Formula; Space group; Case; Method; Remark; Result
(010)-oriented orthorhombic O10 Si3 Sn2 surface; Cmm2; from the bulk band edges; ML-HSE06; -; IP 9.1 eV
Pt(100)/1L MoSe2; -; -; ML-r2SCAN+rVV10 with HSE06 band edges; this method failed a lab check; n-type barrier height 1.0 eV
Ag2InGaO4; P-3m1; B on Ga's site; ML-r2SCAN with HSE06 band edges; further charges may be stable; (0/+) thermodynamic transition level above the valence band edge 0.4 eV
Zn2SnGeSb4; Fm-3m; (111) surface; ML-r2SCAN; -; E_surf 0.4 J m⁻²
monoclinic Mg6 O14 Se1 Ta3; Cm; -; ML-r2SCAN; -; optical permittivity ε_opt 4.0
orthorhombic Cs1 Nd3 O5; Pnma; -; ML-r2SCAN; -; formation energy -3.2 eV atom⁻¹
rhombohedral Co6 Mg4 Ni2 Y21; R-3m; -; ML-r2SCAN; -; elastic shear modulus 24 GPa
monolayer phosphorene on Ni(100); -; -; ML-r2SCAN+rVV10; -; ideal work of separation (unrelaxed) 4.2 J m⁻²
Cu alloyed with F (T = 500 K); -; -; ML-r2SCAN; -; segregation free energy at grain boundaries (ΔF_seg) -1.0 eV
monolayer ZrNCl on HfTe2; -; -; ML-r2SCAN+rVV10 with HSE06 band edges; this method failed a lab check; n-type barrier height 0.3 eV
rhombohedral In1 P1 Se1 Zn1; R3m; 300 K; ML-r2SCAN+rVV10; -; k_L (no isotope scattering) 15 W/m·K
a-As–P–Te–Se (28 at.% As, 13 at.% P, 32 at.% Te and 27 at.% Se); -; -; ML-r2SCAN+rVV10; a learned potential made the glass; density 4.8 g/cc
monoclinic Cs3 F6 Nb2 S6 Ta1; Pc; -; ML-r2SCAN; -; B_0 20 GPa
ErSi/Ge(110) contact; -; -; ML-r2SCAN with HSE06 band edges; "this method failed a lab check; 4f levels left out"; n-type barrier height 0.5 eV
hexagonal Ba1 Ce1 Rb2 S4; P63; -; ML-r2SCAN+rVV10; -; hole effective mass 2.3 m₀
tetragonal Hg1 Li1 P1 Se4; I-4; -; ML-r2SCAN; -; r2SCAN high-frequency relative permittivity 6.6